Machine-learning estimates for materials that may not exist (not calculations)

compound & space group & case & theory & result \\
\hline
Cu3WN4 & Pmn21 & (010) surface & ML-r2SCAN & ionization energy 5.36 eV \\
TlZnBiO$_4$ & R3c, rhombohedral & - & ML-r2SCAN & shear modulus 23.5 GPa \\